Predictions of a model fitted to DFT for possibly hypothetical materials (not first-principles results):

| Formula | Space group | Case | Theory | Remark | Result |
|---|---|---|---|---|---|
| AgC2S2Sr6Cl6 | P-1 | - | ML-r²SCAN+rVV10 and HSE06 | - | static dielectric constant ε0 8.5 |
| C4H2O4I2 | P2_1/c | - | ML-r²SCAN+rVV10 | - | mh* 2.81 m₀ |
| Tl2Zr2S5 | I4/mmm | - | ML-r²SCAN and r²SCAN+rVV10 | - | optical dielectric constant 8.4 |
| PbTe(100) [Fm-3m] on Cs2ZrCl6(111) [Fm-3m] | - | - | ML-r²SCAN+rVV10 with HSE06 band edges | - | VBO (PbTe − Cs2ZrCl6) 3.43 eV |
| Ta(110) on WO3(−101) | - | - | ML-r²SCAN+rVV10 | this method failed a lab check | work of separation W_sep 2.54 J/m2 |
| Zr2Ni9Bi | P4/mmm | - | ML-r²SCAN | - | predicted bandgap 0.00 eV |
| Ca3Hf4ZnO12 | P-1 | - | ML-HSE06, on the structure from r²SCAN | - | HSE06 electronic dielectric constant 3.85 |
| SrCaPbZr3O9 | P-1 | (101) surface, from the bulk band edges | ML-HSE | - | ionisation energy 5.99 eV |
| LaVO4 (lanthanum orthovanadate) | I4_1/amd | (100)-oriented surface | ML-RPBE | - | E_ads(Cl) from RPBE 1.23 eV |
| Na4Li2CoNiAs4 | I222 | - | ML-r²SCAN+rVV10 | - | rigidity modulus 26.1 GPa |
| LaGe3 | P6_3/mmc | - | ML-r²SCAN+rVV10 | - | E_f -0.49 eV atom⁻¹ |
| Mn7Fe2W2Au | P-3m1 | - | ML-r²SCAN | - | rigidity modulus 72 GPa |
| Ge(001) contacted by Y2Au | - | - | ML-r²SCAN with HSE06 band edges | this method failed a lab check | electron Schottky barrier 0.19 eV |
| SrFeS2 | C2/c | - | ML-HSE | - | optical dielectric constant 5.53 |
| amorphous Po56S44 | - | - | ML-r²SCAN+D3 | a learned potential made the glass | ΔEf -0.11 eV atom⁻¹ |
| ScGe(010) [Cmcm]/CdZnTe2(112) [P-4m2] [zincblende (110)] contact | - | - | ML-r²SCAN+rVV10 with HSE06 band edges | this method failed a lab check | electron Schottky barrier 0.59 eV |
| Y4IrSb | C2/c | - | ML-r²SCAN | - | unscreened plasma frequency 1.80 eV |
| non-crystalline W-Al-Mg-O-N (cation ratio W:Al:Mg = 53:28:19, N/(N+O) = 0.5) | - | - | ML-r²SCAN+rVV10 | a learned potential made the glass | Young's modulus of elasticity 126 GPa |
| CuZn(110) on TaC(110) (rock salt structure) | - | - | ML-r²SCAN+rVV10 | this method failed a lab check | work of separation W_sep 3.44 J/m2 |
| a-Si0.7Sn0.3O2 deposited on GaN | - | - | ML-r²SCAN with hybrid band edges | a learned potential made the glass; this method failed a lab check | CBO (Si0.7Sn0.3O2 − GaN) 1.14 eV |
| Ba2Na5Ca3H24Pt2Rh3 | P21/c | - | ML-r²SCAN | - | compression modulus 41.7 GPa |
| CdGa2SiAs4 | I-42m | silicon-on-gallium antisite defect, optimal growth conditions for forming the defect | ML-r²SCAN with HSE06 band edges | further charges may be stable | defect formation enthalpy with the Fermi energy at midgap 0.34 eV |
| KCu2CaGe2S6 | P-3 | - | ML-HSE | - | static dielectric constant ε0 9.5 |
| W(110) on rock salt-type TaN(110) | - | - | ML-r²SCAN+rVV10 | this method failed a lab check | work of separation W_sep 4.81 J/m2 |
| amorphous Al0.9Tm0.1O1.29N0.14 on Si | - | - | ML-r²SCAN with hybrid band edges | a learned potential made the glass; this method failed a lab check; 4f levels left out | CBO (Al0.9Tm0.1O1.29N0.14 − Si) 1.46 eV |
| AlAs1−xPx (x = 0.0625)–In0.375Al0.25Ga0.375P heterointerface grown on AlAs0.5625P0.4375(001) | - | - | ML-HSE06+SOC | this method failed a lab check | CBO (In0.375Al0.25Ga0.375P − AlAs0.9375P0.0625) 0.22 eV |
| Na2InF4 | P42/mnm | - | ML-r²SCAN+U | - | E_f -2.69 eV atom⁻¹ |
| CBa2O3 | Pnma | - | ML-r²SCAN | - | ε_elec from r2SCAN 3.44 |
| Cs2Co3CrF12 | R-3m | - | ML-HSE | - | predicted bandgap 0.00 eV |
| Ta(111)/1L-WSSe (S side down) contact | - | - | ML-r²SCAN+rVV10 | - | work per unit area to rigidly separate the interface 2.24 J/m2 |
| Se5GeP | P4/mmm | - | ML-r²SCAN | - | compression modulus 36.7 GPa |
| Fe2CoNi(010) surface | Pmn2_1 | - | ML-r²SCAN | - | specific surface energy 2.41 J/m2 |